Within ML-r²SCAN+rVV10 with HSE06 band edges, the CuAu(101)/B-type pentoxide-type Nb₂O₅(100) interface is found to have a φBn of 0.4 eV.
ZnCu₂Ni in P4/mmm, no. 123 was studied in ML-r2SCAN, where its unscreened plasma frequency ωp from the r²SCAN functional equals 5.9 eV.
Within ML-r2SCAN, the (101̄4) NaNO₃ surface in R3̄c, no. 167 (from the bulk band edges) is found to have an IP of 7.1 eV.
Within ML-r2SCAN, AgRhSn₄ in P4/mmm, no. 123 is found to have a bulk modulus B of 81 GPa.
The interchange of one As atom and one Sb atom in ordered AlSb₀.₇₅As₀.₂₅ in P4̄3m, no. 215 (charge: 0) was studied in ML-r²SCAN+rVV10, where its E_f (close antisite pair) equals -0.2 eV.
F-43m CdSe(110) on P63/mmc Al5C3N(0001) was studied in ML-r²SCAN+rVV10 (remark: this method failed a lab check), where its ideal work of separation (W_sep) equals 0.4 J/m^2.
Within ML-r²SCAN and r²SCAN+rVV10, Mg₅Te₄O in P3m1, no. 156 is found to have a static dielectric constant κ of 8.
NaAlCe₂N₄ in P4̄2m, no. 111 was studied in ML-r2SCAN, where its effective mass of electrons equals 14 m_0.